Estimated by a model fitted to DFT

crystal	method	remark	W_sep [J m⁻²]
film of Y5Si3(0001) on Al(111)	ML-r2SCAN+rVV10	-	1.98
film of NiGe(001) on MoC(10-10)	ML-r2SCAN+rVV10	-	2.98
Al3Sc(111) bonded to ScPO4(100)	ML-r2SCAN+rVV10	this method failed a lab check: a work of adhesion's change between two substrates	0.67
film of Ta(111) on MgAg(110)	ML-r2SCAN+rVV10	-	2.84
film of SnSb2Te4(0001) on SrMg2As2(0001)	ML-r2SCAN+rVV10	-	0.55
film of LaCu2(10-10) on RbNdSe2(10-14)	ML-r2SCAN+rVV10	this method failed a lab check: work of separation	1.09
TiAl(101) bonded to WO3(001)	ML-r2SCAN+rVV10	this method failed a lab check: a work of adhesion's change between two substrates	2.29
film of cubic CsPbBr3(110) on Ba4Ta2O9(10-10)	ML-r2SCAN+rVV10	-	0.45
film of PtIn2(110) on HfGe2(001)	ML-r2SCAN+rVV10	-	1.8
film of ZrMo2(110) on AgCl(110)	ML-r2SCAN+rVV10	this method failed a lab check: work of separation	2.66
film of Sb2S3(100) on Mg2Ge(110)	ML-r2SCAN+rVV10	-	0.79
film of NiB(111) on LuMg(110)	ML-r2SCAN+rVV10	-	3.45